Estimates for ideal, clean interfaces

Compound  Theory  Remark  W_sep [J/m^2]
W2C(010) [Pbcn]/Ba4Sb2O(101) [I4/mmm]  ML-estimated r²SCAN+rVV10  this method failed a lab check: work of separation  1.8
SiC(110) [F-43m]/ScN(100) [Fm-3m]  ML-estimated r²SCAN+rVV10  -  1.4
Hf2Si(101) [I4/mcm]/TiSi2(001) [Fddd]  ML-estimated r²SCAN+rVV10  -  3.3
ZnGa2O4(110) [Fd-3m]/LiH(100) [Fm-3m]  ML-estimated r²SCAN+rVV10  -  1.1